| compound | symmetry | method | remark | highest Γ-point phonon frequency [cm⁻¹] |
|---|---|---|---|---|
| BiF2O10Pr3Sb2 | C2/c, #15 | ML-PBEsol+U | without LO-TO splitting | 712 |
| AgBPo2 | I-42d, #122 | ML-r²SCAN | without LO-TO splitting | 534 |
| K3O9U2Zr | P3m1, #156 | ML-r²SCAN+U | without LO-TO splitting | 797 |
| Sr2AgF7 | C2/m | ML-r²SCAN | without LO-TO splitting | 521 |
| B3O6Y | R-3, #148 | ML-r²SCAN | without LO-TO splitting | 1533 |
| Ga2HgP4Sn | I-4, #82 | ML-r²SCANh | without LO-TO splitting | 372 |
| Sr2Zn2As3 | C2/m | ML-r²SCAN+rVV10 | without LO-TO splitting | 243 |
| Sr2As3O8 | C2/m | ML-r²SCAN+U | without LO-TO splitting | 741 |